Machine-learning estimates for real and hypothetical materials

Calculations on C on O's site in Na4GeO4 (P-1) with ML-r2SCAN with HSE06 band edges (remark: further charges may be stable) yield a transition level above valence band (+1/0) of 2.75 eV.
With ML-r2SCAN+rVV10, we obtain for PdPtSe2O10 (P1) (remark: without LO-TO splitting) a top optical phonon of 906 cm⁻¹.